Estimates for ideal, clean interfaces

ML-r2SCAN+rVV10 run on CuTe(001) [Pmmn] grown on SnO2(100) [P4_2/mnm] (remark: this method failed a lab check: work of separation) finished: ideal work of separation = 0.36 J m⁻²
ML-r2SCAN+rVV10 run on RhSi(110) [P2_13] grown on HfS2(0001) [P-3m1] (remark: this method failed a lab check: work of separation) finished: ideal work of separation = 0.45 J m⁻²
ML-r2SCAN+rVV10 run on P63/mmc BaAgSb(10-10) on Ama2 Sr2SnS4(010) finished: ideal work of separation = 0.93 J m⁻²
ML-r2SCAN+rVV10 run on PtGe(011) [Pnma] grown on HfB2(10-11) [P6/mmm] finished: ideal work of separation = 2.63 J m⁻²
ML-r2SCAN+rVV10 run on W(110) on WO3(−101) (monoclinic tungsten trioxide structure) (remark: this method failed a lab check: a work of adhesion's change between two substrates) finished: ideal work of separation = 1.37 J m⁻²
ML-r2SCAN+rVV10 run on VRh3(100) [Pm-3m] grown on CdZnTe2(100) [P-4m2] [zincblende (110)] (remark: this method failed a lab check: work of separation) finished: ideal work of separation = 2.23 J m⁻²
ML-r2SCAN+rVV10 run on C2/c Ta6S(001) on Pm-3m RbCaF3(110) (remark: this method failed a lab check: work of separation) finished: ideal work of separation = 1.05 J m⁻²
ML-r2SCAN+rVV10 run on Ag2O(110) [Pn-3m] grown on InS(100) [Pnnm] finished: ideal work of separation = 0.83 J m⁻²
ML-r2SCAN+rVV10 run on Pa-3 SrN2O6(100) on I-42m Cu2HgGeS4(001) finished: ideal work of separation = 0.28 J m⁻²
ML-r2SCAN+rVV10 run on Li(111) [Im-3m] grown on Si2N2O(100) [Cmc2_1] (remark: this method failed a lab check: work of separation) finished: ideal work of separation = 3.43 J m⁻²
ML-r2SCAN+rVV10 run on CuPd(110) on Si-ended Mo3Si(110) (A15 structure) (remark: this method has passed no lab check, and failed one on pairs that react) finished: ideal work of separation = 3.8 J m⁻²
ML-r2SCAN+rVV10 run on MoO2(100) [P2_1/c] grown on Ta2C(0001) [P-3m1] finished: ideal work of separation = 3.79 J m⁻²
ML-r2SCAN+rVV10 run on Ti(10-10) [P6_3/mmc] grown on LaZn5(10-10) [P6/mmm] finished: ideal work of separation = 3.36 J m⁻²
ML-r2SCAN+rVV10 run on Ni3Si(111) [Pm-3m] grown on ZrH2(112) [I4/mmm] finished: ideal work of separation = 2.82 J m⁻²
ML-r2SCAN+rVV10 run on P42/mnm RuO2(101) on P-31m Ta2N(0001) finished: ideal work of separation = 5.92 J m⁻²
ML-r2SCAN+rVV10 run on TiAl(110) [P4/mmm] grown on Ca2PI(10-14) [R-3m] (remark: this method failed a lab check: work of separation) finished: ideal work of separation = 0.88 J m⁻²
ML-r2SCAN+rVV10 run on TaB(010) [Cmcm] grown on BaMg2P2(0001) [P-3m1] (remark: this method failed a lab check: work of separation) finished: ideal work of separation = 2.07 J m⁻²
ML-r2SCAN+rVV10 run on Ni2In3(01-11) [P-3m1] grown on Ba2ZnAs2(010) [Ibam] (remark: this method failed a lab check: work of separation) finished: ideal work of separation = 0.88 J m⁻²
ML-r2SCAN+rVV10 run on NbB2(10-11) [P6/mmm] grown on SrZnO2(001) [Pnma] (remark: this method failed a lab check: work of separation) finished: ideal work of separation = 1.47 J m⁻²
ML-r2SCAN+rVV10 run on Cr2AlC(0001) [P6_3/mmc] grown on Sr4P2O(001) [I4/mmm] (remark: this method failed a lab check: work of separation) finished: ideal work of separation = 1.62 J m⁻²
ML-r2SCAN+rVV10 run on SiC(111)A [F-43m] grown on GaN(0001)A [P6_3mc] finished: ideal work of separation = 4.25 J m⁻²
ML-r2SCAN+rVV10 run on NiSb2(010) [Pnnm] grown on Ir3Si(001) [I4/mcm] finished: ideal work of separation = 2.73 J m⁻²
ML-r2SCAN+rVV10 run on Ta(110) [Im-3m] grown on CaTi2O4(010) [Cmcm] finished: ideal work of separation = 3.03 J m⁻²
ML-r2SCAN+rVV10 run on LaSe(100) [Fm-3m] grown on BaS3(001) [P-42_1m] (remark: this method failed a lab check: work of separation) finished: ideal work of separation = 1.75 J m⁻²
ML-r2SCAN+rVV10 run on SrPd2(111) [Fd-3m] grown on LaGa2(0001) [P6/mmm] finished: ideal work of separation = 2.04 J m⁻²
ML-r2SCAN+rVV10 run on NbAu2(10-11) [P6/mmm] grown on CoSn2(101) [I4/mcm] finished: ideal work of separation = 2.21 J m⁻²
ML-r2SCAN+rVV10 run on Tc(10-10) [P6_3/mmc] grown on BiO2(100) [C2/c] (remark: this method failed a lab check: work of separation) finished: ideal work of separation = 2.59 J m⁻²
ML-r2SCAN+rVV10 run on Sc3InN(100) [Pm-3m] grown on AuZn(110) [Pm-3m] finished: ideal work of separation = 2.9 J m⁻²
ML-r2SCAN+rVV10 run on AgGaTe2(110) [I-42d] grown on LuNiSb(110) [F-43m] finished: ideal work of separation = 1.75 J m⁻²
ML-r2SCAN+rVV10 run on Ca(111)/TaN-terminated Ta2N(11−21) stack (remark: this method has passed no lab check, and failed one on pairs that react) finished: ideal work of separation = 1.99 J m⁻²
ML-r2SCAN+rVV10 run on Nb3S4(10-10) [P6_3/m] grown on W5Si3(110) [I4/mcm] finished: ideal work of separation = 2.02 J m⁻²
ML-r2SCAN+rVV10 run on Ca(100) [Fm-3m] grown on La2O2S(01-11) [P-3m1] (remark: this method failed a lab check: work of separation) finished: ideal work of separation = 1.05 J m⁻²